| formula | space group | case | method | E_vac − E_VBM [eV] |
|---|---|---|---|---|
| (010)-oriented Al5P3Te3 surface | Cc, #9 | - | ML-r2SCAN meta-GGA | 5.38 |
| Cd3Ta4O13 (cadmium tantalum oxide) | P-1, #2 | (011) face | ML-r2SCAN meta-GGA | 7.30 |